Compound	Functional	Remark	Work of separation [J/m²]
bilayer GeP2Se6	ML-r2SCAN+rVV10	this method failed a lab check	0.270